Approximate values: calculated results with some random noise added.

In approximate HSE06, the migration barrier for 3D diffusion associated with H interstitial migration in tetragonal ZrO2 (charge state +1) is 0.50 eV.
The approximate r²SCAN (VASP, on a learned potential's structure, cutoff ev: 450, mesh ang: 32, semicore: True) value of the mean segregation energy ΔE_seg per point defect for a (10-14) grain boundary in Ru with S in hole 1 is about -3.13 eV.
Density functional theory with approximate HSE06 with spin–orbit coupling puts the valence-band edge of Cd0.625Mg0.375S0.1875Se0.8125 above that of Cd0.4375Mg0.5625S0.625Se0.375 for the Cd0.625Mg0.375S0.1875Se0.8125/Cd0.4375Mg0.5625S0.625Se0.375 heterojunction grown on InP(110) at about 0.46 eV.
We consider the (Va_Ge + Va_O) complex in hexagonal GeO2 (remark: v_Ge–v_O can rearrange into a lower defect; v_Ge can rearrange into a lower defect), for which the approximate HSE06 binding energy of the complex ((Va_Ge–Va_O)^{2-} from Va_Ge^{2-} + Va_O^{0}, positive = bound) is about 3.27 eV.
For the (Al_C + Be_C) complex in C (#227), we find the approximate HSE06 trap depth E_c − E_t (0/+) to be 5.0 eV.
